Crystal & Symmetry & Theory & Modulus of elasticity in shear [GPa] \\
\hline
Zn$_{5}$AgCa$_{6}$ & Cmmm & ML-GGA-PBEsol & 22.2 \\